Properties predicted by machine learning for known or invented materials (not first-principles results).

With ML-r²SCAN+rVV10 with HSE06 band edges, we obtain for Im-3m Mo(110) on P3m1 CuScS2(11-20) (remark: this method failed a lab check) an electron barrier of 0.47 eV.
With ML-r²SCAN+rVV10 with HSE06 band edges, we obtain for orthorhombic NiGe(101) on top of trigonal AlPO4(10-10), fit 2 (remark: this method failed a lab check) an electron barrier of 1.29 eV.
Calculations on cubic TiN(100) on top of tetragonal SnF4(001) with ML-r²SCAN+rVV10 with HSE06 band edges (remark: this method failed a lab check) yield an electron barrier of 0.04 eV.
Calculations on trigonal Ag2F(01-11) on top of rhombohedral MgCN2(01-12) with ML-r²SCAN+rVV10 with HSE06 band edges (remark: this method failed a lab check) yield an electron barrier of 3.39 eV.